Machine-learning estimates, not calculations

Crystal  Method  Remark  Work of separation [J/m²]
MgAl2C2(0001)/BaZnO2(0001)  estimated r2SCAN+rVV10  -  1.2
LaRu2(111)/ScPd3(100)  estimated r2SCAN+rVV10  -  3
R-3m CuInO2(01-12) on Cmcm BaZnOS(110)  estimated r2SCAN+rVV10  -  1.5
Pt(111) on MoN(10−10) (δ-MoN structure)  estimated r2SCAN+rVV10  this method has passed no lab check, and failed one on pairs that react  2.7